Rough figures, taken from calculations and perturbed at random.

We consider vacancy-assisted diffusion of substitutional Pt on Ni sites in Ni, for which the approximate r2SCAN vacancy formation energy (VFE) is 1.2 eV.
Note that the approximate r2SCAN 3D migration barrier for Ta migration by the interstitial mechanism in Sc2O3 (Ia-3, bixbyite, charge +5) (remark: r2SCAN's barrier changed by -0.33 eV from the smaller supercell to the larger, so it may not be converged in the cell's size) is about 3.55 eV.
The metastable (2−/3−) charge transition level above the VBM that approximate HSE06 assigns to C on O's site next to Ga on Hf's site in HfZrO4 (Pc, an ordered alloy) is about 3.48 eV.
The approximate r²SCAN+rVV10 with HSE06 band edges value of the valence-band offset (TlBiS₂ minus SiO₂) for TlBiS₂(101̄4) (R3̄m) on SiO₂(101̄0) (P3₂21) is 4.51 eV.
Q: What is the approximate HSE06 segregation energy from bulk Si for the GaP/Si(001) heterojunction with Pb replacing an interfacial Si atom (1.69×10¹⁴/cm²)? A: about 0.02 eV.
